Estimates for ideal, clean interfaces

Calculations on a zinc aluminate (100)/barium molybdate (001) stack with ML-estimated r2SCAN+rVV10 yield an interfacial work of separation of 1.92 J m⁻².

With ML-estimated r2SCAN+rVV10, we obtain for a scandium(III) telluride (001)/lead zirconate (100) stack an interfacial work of separation of 0.66 J m⁻².

With ML-estimated r2SCAN+rVV10, we obtain for a zinc selenide (110)/copper cadmium germanium selenide (103) stack an interfacial work of separation of 0.42 J m⁻².

Calculations on a BaCu2S2(100)/thorium dioxide (111) stack with ML-estimated r2SCAN+rVV10 yield an interfacial work of separation of 1.02 J m⁻².

Calculations on a cubic tantalum nitride (100)/OsAs2(101) stack with ML-estimated r2SCAN+rVV10 (remark: this method failed a lab check: work of separation) yield an interfacial work of separation of 2.95 J m⁻².

Calculations on Fd-3m MgSc2S4(110) on F-43m BN(110) with ML-estimated r2SCAN+rVV10 yield an interfacial work of separation of 0.56 J m⁻².

With ML-estimated r2SCAN+rVV10, we obtain for a platinum silicide (100)/V6Si5(010) stack an interfacial work of separation of 3.62 J m⁻².

Calculations on an aluminum antimonide (110)/tetragonal germanium dioxide (110) stack with ML-estimated r2SCAN+rVV10 yield an interfacial work of separation of 1.27 J m⁻².

With ML-estimated r2SCAN+rVV10, we obtain for a Nb2Se(001)/Ti5Si4(100) stack an interfacial work of separation of 2.13 J m⁻².

With ML-estimated r2SCAN+rVV10, we obtain for a rhenium(0001)/rhodium trifluoride (01-12) stack (remark: this method failed a lab check: work of separation) an interfacial work of separation of 2.13 J m⁻².

With ML-estimated r2SCAN+rVV10, we obtain for a scandium antimonide (100)/hexagonal cadmium selenide (10-10) stack (remark: this method failed a lab check: work of separation) an interfacial work of separation of 0.61 J m⁻².

Calculations on a LaAsTe(101)/PdP2O6(010) stack with ML-estimated r2SCAN+rVV10 yield an interfacial work of separation of 1 J m⁻².

Calculations on an AlB2-type yttrium disilicide (11-20)/chromium germanium telluride (0001) stack with ML-estimated r2SCAN+rVV10 (remark: this method failed a lab check: work of separation) yield an interfacial work of separation of 0.66 J m⁻².

Calculations on a Pt3Si(10-1)/rhodium monotelluride (10-10) stack with ML-estimated r2SCAN+rVV10 yield an interfacial work of separation of 1.87 J m⁻².

With ML-estimated r2SCAN+rVV10, we obtain for a Ta5Ge3(101)/chromium aluminum carbide (0001) stack an interfacial work of separation of 4.95 J m⁻².

With ML-estimated r2SCAN+rVV10, we obtain for a palladium silicide (11-21)/CaAg(111) stack an interfacial work of separation of 2.23 J m⁻².

Calculations on a praseodymium hexaboride (111)/SrMg2As2(0001) stack with ML-estimated r2SCAN+rVV10 (remark: this method failed a lab check: work of separation) yield an interfacial work of separation of 0.78 J m⁻².

With ML-estimated r2SCAN+rVV10, we obtain for C2/m Hf2Te(001) on Pm-3m SrMg(100) an interfacial work of separation of 1.06 J m⁻².

Calculations on a Ta2Se3(10-1)/NaTlO2(10-14) stack with ML-estimated r2SCAN+rVV10 (remark: this method failed a lab check: work of separation) yield an interfacial work of separation of 1.02 J m⁻².

Calculations on a LuRh2(111)/tungsten diselenide (0001) stack with ML-estimated r2SCAN+rVV10 (remark: this method failed a lab check: work of separation) yield an interfacial work of separation of 1.12 J m⁻².

Calculations on a vanadium(110) coating on cobalt monosilicide (001) (FeSi structure) with ML-estimated r2SCAN+rVV10 (remark: this method has passed no lab check, and failed one on pairs that react) yield an interfacial work of separation of 4.96 J m⁻².

Calculations on Fm-3m MgO(100) on Fm-3m LiF(100) with ML-estimated r2SCAN+rVV10 yield an interfacial work of separation of 0.39 J m⁻².

With ML-estimated r2SCAN+rVV10, we obtain for a silver(110)/barium hexafluorogermanate (01-12) stack (remark: this method failed a lab check: work of separation) an interfacial work of separation of 0.55 J m⁻².

With ML-estimated r2SCAN+rVV10, we obtain for a palladium(111)/PtSb(10-10) stack an interfacial work of separation of 2.58 J m⁻².

With ML-estimated r2SCAN+rVV10, we obtain for a HfW2(100)/bismuth oxysulfide (110) stack (remark: this method failed a lab check: work of separation) an interfacial work of separation of 2.9 J m⁻².

With ML-estimated r2SCAN+rVV10, we obtain for an YCu5(11-21)/erbium arsenide (100) stack an interfacial work of separation of 1.99 J m⁻².

With ML-estimated r2SCAN+rVV10, we obtain for a ZrCoBi(100)/Ba3In2O6(001) stack an interfacial work of separation of 1.52 J m⁻².

Calculations on a Ta3B2(100)/Nb3Al2C(100) stack with ML-estimated r2SCAN+rVV10 yield an interfacial work of separation of 4.79 J m⁻².

Calculations on a sodium(110)/iridium oxide (101) stack with ML-estimated r2SCAN+rVV10 yield an interfacial work of separation of 2.27 J m⁻².

With ML-estimated r2SCAN+rVV10, we obtain for a SrPd2(111)/BaMg2Sb2(0001) stack (remark: this method failed a lab check: work of separation) an interfacial work of separation of 1.33 J m⁻².

With ML-estimated r2SCAN+rVV10, we obtain for a titanium hydride (112)/K3OI(100) stack (remark: this method failed a lab check: work of separation) an interfacial work of separation of 1.87 J m⁻².

With ML-estimated r2SCAN+rVV10, we obtain for a magnesium(0001)/Pd3Sn(110) stack an interfacial work of separation of 3.06 J m⁻².